Estimates for ideal, clean interfaces

surrogate r²SCAN+rVV10 predicts that Pm-3m FeNi3(100) on Pnma Ca2SiO4(100) (remark: this method failed a lab check: work of separation) has a work of separation of 0.85 J/m².